| crystal | space group | functional | result |
|---|---|---|---|
| Sc2Rh2GeAu | P-6m2 | ML-r2SCAN | sound velocity v_T (shear mode) 2.05 km/s |
| CsAs4O6Br | Pm | ML-r2SCAN+rVV10 | energy separation between the two lowest conduction bands 0.27 eV |